# Output of a DFT surrogate for known or invented materials (not first-principles results)

compound & symmetry & method & result \\
\hline
BaAlBO4 & P21/c & ML-r2SCAN+U & bulk modulus 97 GPa \\
ZrAl5Ru18Rh9(010) surface & Cmmm & ML-r²SCAN & surface energy 2.33 J/m2 \\